| formula | method | rigid work of separation [J m⁻²] |
|---|---|---|
| monolayer MoS2 on Cu(111) | ML-r2SCAN+rVV10 | 1.00 |
| ML α-In2Se3 (octahedral In down) contacted by Sn(100) | ML-r2SCAN+rVV10 | 0.46 |
| ML ZrSe2 contacted by Rh(111) | ML-r2SCAN+rVV10 | 1.57 |
| monolayer GeSe on Sb(01-12) | ML-r2SCAN+rVV10 | 0.43 |
| ML SnSe2 contacted by CoSi2(110) | ML-r2SCAN+rVV10 | 3.51 |
| ML PtS2 contacted by NbC(100) | ML-r2SCAN+rVV10 | 1.12 |
| ML GaS contacted by Pd(110) | ML-r2SCAN+rVV10 | 1.31 |
| monolayer PdSe2 on TaSe2 | ML-r2SCAN+rVV10 | 0.29 |
| monolayer MoSi2N4 on Td-WTe2 | ML-r2SCAN+rVV10 | 0.26 |
| ML PtS2 contacted by Ta2Se | ML-r2SCAN+rVV10 | 0.38 |
| monolayer HfS2 on Os(0001) | ML-r2SCAN+rVV10 | 1.40 |
| ML MoSSe (Se side down) contacted by RhTe2 | ML-r2SCAN+rVV10 | 0.32 |
| ML PbI2 contacted by ZrSiTe | ML-r2SCAN+rVV10 | 0.19 |
| ML MoTe2 contacted by PdBi2 | ML-r2SCAN+rVV10 | 0.35 |
| ML SnS contacted by ZrSiTe | ML-r2SCAN+rVV10 | 0.33 |
| ML BiOI contacted by NbS2 | ML-r2SCAN+rVV10 | 0.25 |
| ML MoS2 contacted by Tl(0001) | ML-r2SCAN+rVV10 | 0.50 |
| ML MoSSe (Se side down) contacted by HfSiS | ML-r2SCAN+rVV10 | 0.30 |
| monolayer h-BN on NiAl(110) | ML-r2SCAN+rVV10 | 0.30 |
| monolayer WSe2 on VSe2 | ML-r2SCAN+rVV10 | 0.31 |
| ML WSi2N4 contacted by Mg(0001) | ML-r2SCAN+rVV10 | 0.21 |
| monolayer WSSe (Se side down) on Cu3Au(111) | ML-r2SCAN+rVV10 | 0.65 |
| monolayer phosphorene on Pd(111) | ML-r2SCAN+rVV10 | 2.81 |
| monolayer PbI2 on Zn(10-10) | ML-r2SCAN+rVV10 | 0.25 |
| monolayer InSe on Zn(0001) | ML-r2SCAN+rVV10 | 0.35 |
| ML MoSi2N4 contacted by NbSe2 | ML-r2SCAN+rVV10 | 0.30 |
| ML ZrS2 contacted by Re(0001) | ML-r2SCAN+rVV10 | 1.76 |
| ML Bi2Te3 contacted by Os(0001) | ML-r2SCAN+rVV10 | 1.92 |
| ML TiS3 contacted by RhTe2 | ML-r2SCAN+rVV10 | 0.33 |
| ML SnSe contacted by Pt(111) | ML-r2SCAN+rVV10 | 1.91 |
| ML SnS contacted by TaN(100) | ML-r2SCAN+rVV10 | 2.64 |
| monolayer ZrS3 on TaC(100) | ML-r2SCAN+rVV10 | 0.85 |